Surrogate-model predictions

Calculations on a nearest-neighbor pair of a S_Si substitution and Na substituting for Si in 4H-SiC [P63mc] with ML-estimated HSE06 (remark: shallow levels aren't counted) yield a +1/0 ionization level above the VBM of 0.82 eV.
With ML-estimated HSE06, we obtain for one K atom in place of a host Hf atom adjacent to Zr substituting for Hf in monoclinic HfO2 [P21/c] (remark: shallow levels aren't counted) a ε(0/-1) above the valence band maximum of 1.04 eV.